ML estimates (not calculations).

formula	space group	method	hole mass [m₀]
K3TlBi2Se6	#12	ML-r²SCAN+rVV10	1.31
Fe7Si2O12	#15	ML-r²SCAN+U	15.3
Hg4TiIrO8	#65	ML-DFT (r2SCAN)	2.31
Ba2SrBi4B2S12	#2	ML-r²SCAN+rVV10	1.85
K4Hg4Au4Se7S	#13	ML-r²SCAN+rVV10	1.11
K2Li2Zr2Se2SO3	#2	ML-DFT (r2SCAN)	1.03
Mn3Si6O16	#2	ML-r²SCAN+U	18.0
C2H6O2	#19	ML-r²SCAN+rVV10	7.2